Surrogate-model predictions

Task: estimate the ML-estimated r2SCAN+rVV10 result for trigonal Sb₂Te(0001)/cubic niobium(110).
Answer: W_sep 2.3 J/m2